Values estimated by a neural network (not simulated directly).

We ran ML-r2SCAN with HSE06's shift on amorphous La59Fe41 oxide (remark: a learned potential made the glass; this method failed a lab check) and found that its predicted Tauc gap is 4.38 eV.
When amorphous Al53W27Si12Ga8 oxide is calculated with ML-r2SCAN with HSE06's shift (remark: a learned potential made the glass; this method failed a lab check), the predicted Tauc gap is 4.41 eV.
When a-ZrO2-La2O3-SiO2 (19 mol% La2O3 and 16.7 mol% SiO2, balance ZrO2) is calculated with ML-r2SCAN with HSE06's shift (remark: a learned potential made the glass; this method failed a lab check), the predicted Tauc gap is 5.33 eV.
We ran ML-r2SCAN with HSE06's shift on a-Al2O3-MgO-Nb2O5 (21.4 mol% MgO and 9.8 mol% Nb2O5, balance Al2O3) (remark: a learned potential made the glass; this method failed a lab check) and found that its predicted Tauc gap is 4.57 eV.
We ran ML-r2SCAN with HSE06's shift on a-Ge51Te26Se23 (remark: a learned potential made the glass; this method failed a lab check) and found that its predicted Tauc gap is 0.50 eV.
When a-Te39S33Sb28 is calculated with ML-r2SCAN with HSE06's shift (remark: a learned potential made the glass; this method failed a lab check), the predicted Tauc gap is 0.80 eV.
When amorphous Si44Al31B25 oxynitride with 15% N is calculated with ML-r2SCAN with HSE06's shift (remark: a learned potential made the glass; this method failed a lab check), the predicted Tauc gap is 5.99 eV.
We ran ML-r2SCAN with HSE06's shift on amorphous Zr51La49 oxynitride with 25% N (remark: a learned potential made the glass; this method failed a lab check) and found that its predicted Tauc gap is 3.44 eV.
We ran ML-r2SCAN with HSE06's shift on a-Ta2O5-TiO2-MgO (31.6 mol% Ta2O5 and 19.7 mol% MgO, balance TiO2) (remark: a learned potential made the glass; this method failed a lab check) and found that its predicted Tauc gap is 4.31 eV.
We ran ML-r2SCAN with HSE06's shift on a-Al2O3-La2O3-ZrO2 (14 mol% La2O3 and 13.1 mol% ZrO2, balance Al2O3) (remark: a learned potential made the glass; this method failed a lab check) and found that its predicted Tauc gap is 5.98 eV.
We ran ML-r2SCAN with HSE06's shift on a-Ti0.88Al0.12O1.07N0.58 (remark: a learned potential made the glass; this method failed a lab check) and found that its predicted Tauc gap is 3.12 eV.
When amorphous La53Si27Al20 oxide is calculated with ML-r2SCAN with HSE06's shift (remark: a learned potential made the glass; this method failed a lab check), the predicted Tauc gap is 5.94 eV.
We ran ML-r2SCAN with HSE06's shift on glassy Si$_{0.83}$Ba$_{0.12}$Al$_{0.05}$O$_{1.067}$N$_{0.525}$ (remark: a learned potential made the glass; this method failed a lab check) and found that its predicted Tauc gap is 5.27 eV.
We ran ML-r2SCAN with HSE06's shift on a-SiO2-ZrO2 (34 mol% ZrO2, balance SiO2) (remark: a learned potential made the glass; this method failed a lab check) and found that its predicted Tauc gap is 5.81 eV.
We ran ML-r2SCAN with HSE06's shift on amorphous Ni80Nb15Al5 oxide (remark: a learned potential made the glass; this method failed a lab check) and found that its predicted Tauc gap is 4.02 eV.
We ran ML-r2SCAN with HSE06's shift on a-Se50Ga26Ge20Nb4 (remark: a learned potential made the glass; this method failed a lab check) and found that its predicted Tauc gap is 1.24 eV.
We ran ML-r2SCAN with HSE06's shift on amorphous Al41Mg35Si24 oxide (remark: a learned potential made the glass; this method failed a lab check) and found that its predicted Tauc gap is 5.51 eV.
When amorphous Ta2O5-doped PbO (17.6 mol% Ta2O5) is calculated with ML-r2SCAN with HSE06's shift (remark: a learned potential made the glass; this method failed a lab check), the predicted Tauc gap is 3.29 eV.
We ran ML-r2SCAN with HSE06's shift on a-Te44Ge25S20Sb11 (remark: a learned potential made the glass; this method failed a lab check) and found that its predicted Tauc gap is 0.76 eV.
When amorphous ZrO2/TiO2/Al2O3-doped HfO2 (13.5 mol% ZrO2, 5.2 mol% TiO2 and 4.2 mol% Al2O3) is calculated with ML-r2SCAN with HSE06's shift (remark: a learned potential made the glass; this method failed a lab check), the predicted Tauc gap is 4.63 eV.
We ran ML-r2SCAN with HSE06's shift on a-HfO2-TiO2-La2O3-Y2O3 (37 mol% TiO2, 18.5 mol% La2O3 and 4.9 mol% Y2O3, balance HfO2) (remark: a learned potential made the glass; this method failed a lab check) and found that its predicted Tauc gap is 4.54 eV.
When a-Si0.62Al0.38O1.14N0.44 is calculated with ML-r2SCAN with HSE06's shift (remark: a learned potential made the glass; this method failed a lab check), the predicted Tauc gap is 5.56 eV.
We ran ML-r2SCAN with HSE06's shift on amorphous Si60Zr29Ti11 oxide (remark: a learned potential made the glass; this method failed a lab check) and found that its predicted Tauc gap is 4.81 eV.
When a-HfO2-La2O3-SiO2-TiO2 (13.9 mol% SiO2, 9.6 mol% TiO2 and 7 mol% La2O3, balance HfO2) is calculated with ML-r2SCAN with HSE06's shift (remark: a learned potential made the glass; this method failed a lab check), the predicted Tauc gap is 4.53 eV.